Task: estimate the ML-r²SCAN+rVV10 result for 1L-Bi2Te3/ZrTe2.
Answer: work per unit area to rigidly separate the interface 0.25 J m⁻²

Task: estimate the ML-r²SCAN+rVV10 result for 1L-GeS/TaN (100).
Answer: work per unit area to rigidly separate the interface 2.70 J m⁻²